Properties predicted by machine learning for possibly hypothetical materials:

Formula  Symmetry  Case  Functional  Remark  Result
hexagonal Zr2SnC  P63/mmc, #194  neutral carbon monovacancy, C-rich chemical potentials  ML-r2SCAN  -  defect formation energy 3.45 eV
(130)-oriented orthorhombic AgZnAlS3 surface  C2221, #20  -  ML-r2SCAN  -  ionization energy 6.17 eV
Sc3RuC4 on AlGaN2(000-1)  -  -  ML-r2SCAN  -  interface energy 0.05 J/m²
cubic RhSi (100) covered by cubic Y2O3 (110), lattice match 3  -  -  ML-r2SCAN+rVV10  this method failed a lab check  work of separation 1.47 J/m²